These calculated values have been blurred a little, so none is exact

According to approximate HSE, Be on Ga's site next to Be on Ga's site in beta-Ga2O3 (C2/m) has a transition level ε(1-/0) measured from the VBM of 1.26 eV.
At the approximate HSE level, an O–Si defect pair (Oᵢ–Si_Hf) in polar orthorhombic hafnium oxide (Pca2₁, No. 29) shows a transition level ε(2-/0) measured from the VBM of 2.41 eV.